Estimated by a model fitted to DFT

[ML-predicted HSE06] monoclinic HfO2 [P21/c], La on Hf's site next to interstitial Mn (remark: shallow levels aren't counted): (-/0) thermodynamic transition level above the valence band edge = 3.71 eV
[estimated r2SCAN] 4H-SiC [P6_3mc], diffusion of interstitial phosphorus, net charge 0: migration barrier = 1.43 eV
[estimated r2SCAN] θ-Al2O3 [C2/m], diffusion of interstitial cobalt, doubly positive: migration barrier = 0.47 eV
[ML-HSE06] monoclinic Ga2O3, carbon incorporated on the gallium sublattice complexed with hafnium incorporated on the gallium sublattice (C_Ga–Hf_Ga): pairing energy (neutral pair from neutral constituents, isolated defects minus complex) = 0.39 eV
[surrogate HSE06] alpha-quartz SiO2, beryllium incorporated on the silicon sublattice complexed with magnesium incorporated on the silicon sublattice (Be_Si–Mg_Si): pairing energy (neutral pair from neutral constituents, isolated defects minus complex) = 3 eV
[ML-estimated HSE06] 2H-MoS2, gallium incorporated on the sulfur sublattice complexed with indium incorporated on the molybdenum sublattice (Ga_S–In_Mo): pairing energy (neutral pair from neutral constituents, isolated defects minus complex) = 1.35 eV
[estimated HSE06] wurtzite GaN [P63mc], P on N's site next to interstitial Cr (remark: shallow levels aren't counted): (2+/3+) thermodynamic transition level below the conduction band edge = 2.54 eV